# A fitted model's guesses for materials that may not exist (not first-principles results)

With ML-r2SCAN+U, we obtain for GeIr2O5 in Cc, No. 9 a predicted band gap of 0.5 eV.
With ML-r²SCAN, we obtain for CaSrNi8B2 in I-42d a predicted band gap of 0.0 eV.